Estimates for ideal, clean interfaces

W(110) [Im-3m] on monoclinic NdB3O6(10-1) was studied in ML-r2SCAN+rVV10 (remark: this method failed a lab check: work of separation), where its interface separation energy equals 1.39 J m-2. Pbam Y4C5(010) on Fm-3m BaF2(111) was studied in ML-r2SCAN+rVV10 (remark: this method failed a lab check: work of separation), where its interface separation energy equals 1.05 J m-2. Within ML-r2SCAN+rVV10, hexagonal Zr(0001) on tetragonal Sn(100) is found to have an interface separation energy of 3.17 J m-2. Within ML-r2SCAN+rVV10, hexagonal MnSb(10-11) on tetragonal AgGaSe2(110) (remark: this method failed a lab check: work of separation) is found to have an interface separation energy of 0.96 J m-2. Within ML-r2SCAN+rVV10, cubic PrH2(111) on tetragonal CuGaSe2(110) (remark: this method failed a lab check: work of separation) is found to have an interface separation energy of 1.22 J m-2. Within ML-r2SCAN+rVV10, cubic AlAs(110) on cubic PtP2(110) is found to have an interface separation energy of 1.83 J m-2. Within ML-r2SCAN+rVV10, orthorhombic Pd3S(111) on orthorhombic ScGe(010) is found to have an interface separation energy of 3.16 J m-2. Within ML-r2SCAN+rVV10, tetragonal Cu2ZnSiTe4(001) on cubic Cu3TaTe4(100) is found to have an interface separation energy of 0.85 J m-2.